| formula | space group | system | functional | remark | result |
|---|---|---|---|---|---|
| Na2Y2Tm6HfS15 | #12 | - | ML-r²SCAN | - | optical dielectric constant calculated with r2SCAN 5.13 |
| KNaLiTlF6 | P21 | - | ML-r²SCAN | - | average electron effective mass 0.97 m₀ |
| Ba2CuAl2 | #12 | - | ML-r²SCAN | - | shear modulus G 12.7 GPa |
| Al16C8SeS7 | #8 | one selenium and one carbon atom with their lattice sites swapped, charge: 0 | ML-r²SCAN | - | energy cost of swapping two nearby atoms 1.52 eV |
| InAlAs (In content 18.75%)/InPSb (Sb content 43.75%) heterojunction, coherently strained to (001)-oriented InP0.6875Sb0.3125 | - | - | ML-HSE06 + spin-orbit coupling | this method failed a lab check | conduction band offset of InP0.5625Sb0.4375 with respect to In0.1875Al0.8125As -0.40 eV |
| amorphous Si61Ir39 oxide | - | - | ML-r2SCAN+rVV10 | a learned potential made the glass | formation energy -2.43 eV atom⁻¹ |
| V6AlSe | #40 | - | ML-r²SCAN | - | shear modulus G 69 GPa |
| amorphous Sb83Hf17 oxide | - | - | ML-r2SCAN+rVV10 | a learned potential made the glass | mass per unit volume 6.22 g/cc |
| BaMg3TiN4 | #8 | barium monovacancy, at the chemical potential limit most favorable to the defect | ML-r2SCAN with HSE06 band edges | further charges may be stable | defect formation energy at mid-gap 2.80 eV |
| amorphous Hf0.54Y0.23Al0.23O1.35N0.28 | - | - | ML-r2SCAN with HSE06's shift | a learned potential made the glass; this method failed a lab check | estimated Tauc bandgap Eg 4.18 eV |
| CuPd(110) on MgTiO3(10−14) (ilmenite structure) | - | - | ML-r2SCAN+rVV10 | this method failed a lab check | ideal work of separation 1.07 J/m^2 |
| BiRhGeN6 | #163 | - | ML-r²SCAN | - | K0 190 GPa |
| LaCo3Sn3 | #187 | - | ML-r²SCAN | - | estimated electronic band gap 0.00 eV |
| P-4m2 AlGaAs2(001) [zincblende (100)] on P-3m1 MgCl2(0001) | - | - | ML-r2SCAN+rVV10 with HSE06 band edges | - | valence band offset of AlGaAs2 with respect to MgCl2 4.30 eV |
| 2L-AcTe2Se | - | - | ML-r2SCAN+rVV10 | this method failed a lab check | W_sep 0.361 J/m^2 |
| Hf2CoRhSb2 | #6 | - | ML-r²SCAN | - | average electron effective mass 1.87 m₀ |
| amorphous Ga19Al10S62Se9 | - | - | ML-r2SCAN+D3 | a learned potential made the glass | estimated band gap Eg excluding band-tail states 1.81 eV |
| aluminum orthoborate (AlBO3) | #63 | chlorine atom occupying an oxygen lattice site | ML-HSE | further charges may be stable | ε(0/−1) − Ev 6.04 eV |
| Ac2PaNpN6 | #14 | - | ML-rev-vdW-DF2 | - | estimated electronic band gap 0.55 eV |
| Pt2Ge contact on CdTe (110) | - | - | ML-r²SCAN | - | interfacial energy γ 0.70 J/m^2 |
| amorphous Ge24Se25S51 (at.%) | - | - | ML-r2SCAN with HSE06's shift | a learned potential made the glass; this method failed a lab check | estimated Tauc bandgap Eg 2.15 eV |
| KLiPtCl6 | P312 | - | ML-r2SCAN+rVV10 | - | hole effective mass 7.5 m₀ |
| Ca10La2Sb6TeAs2 | #156 | arsenic monovacancy | ML-HSE | further charges may be stable | ε(0/−1) − Ev 1.28 eV |
| Na2ZnNiO4 | #15 | - | ML-HSE | - | estimated electronic band gap 2.39 eV |